Source of all values: a machine-learned model estimating the named method's output, not calculations or measurements. Some random noise has been added.

The ML-predicted HSE06 prediction for the pair dissociation energy (energy needed to split the neutral pair into isolated neutral defects) of a defect pair in Ge with substitutional Sr on the Ge site next to an interstitial Zr atom is 2.42 eV.
With the ML-predicted r2SCAN functional, the best-site segregation energy (interface minus semiconductor interior) for an interface between ErS (relaxed from COD 1527342) and Si(111) containing Mn at an interstitial site (remark: an idealized interface) works out to -0.8 eV.
We report the ML-predicted r2SCAN relaxed adhesion energy (work per area to split the interface, minimized over which surface keeps the impurity) for Rh(001) bonded to SiO2(0001) (quartz structure) with Mg at a dose of 2.9e14 cm^-2 in between (remark: not checked against measurements) as 0.4 J/m².
The ML-predicted r2SCAN result for the dopant segregation energy (positive if the dopant prefers the semiconductor interior to every interface site) of an interstitial B atom placed at the amorphous SiO2-on-Si(001) interface (remark: an idealized interface; a learned potential made the glass) is -1.46 eV.
In ML-predicted HSE06, the pair dissociation energy (energy needed to split the neutral pair into isolated neutral defects) associated with Al2O3 (C2/m) with the N interstitial sitting right next to a single Li interstitial is 4.3 eV.
Modelling substitutional Cd on the Si site directly beside substitutional Co in Si with ML-predicted HSE06, one finds that the pair stabilization energy (energy saved by combining two neutral defects into a neutral complex) is 0.30 eV.
Going by ML-predicted HSE06, the neutral-pair binding energy (positive when the pair is more stable than its separate neutral parts) for the nearest-neighbour pair of a single Te atom replacing Se and an adsorbed Ta atom in monolayer MoSe2 should be 0.9 eV.
For a system consisting of the Nb_i defect located at the Si(111)/NiGe boundary (remark: an idealized interface), the ML-predicted r2SCAN segregation energy (best interface site versus semiconductor bulk, negative values favour pile-up) is -2.01 eV.
Based on ML-predicted r2SCAN+rVV10, the interfacial work of separation for the Sb(0001)/NaCl(001) (rock salt structure) stack with C at 6.5 atoms per nm² between the layers (remark: this method failed a lab check: a work of adhesion's change between two substrates) is estimated at 0.3 J/m².
